# Machine-learning estimates for known or invented materials (not first-principles results)

We ran ML-r2SCAN on Sr3Ga6P2C4 (P2/m) and found that its formation energy is -0.43 eV per atom.

When SiC(110) [F-43m]/RuTe2(110) [Pa-3] is calculated with ML-r2SCAN+rVV10 (remark: this method failed a lab check), the work of separation is 1.83 J/m².

When the (100) surface plane of Lu9V6C14 (C2/m) is calculated with ML-RPBE, the adsorption energy of S by RPBE is -2.63 eV.

When TiCu on GaN(10-10) is calculated with ML-r2SCAN with HSE06 band edges (remark: this method failed a lab check), the electron barrier is 0.57 eV.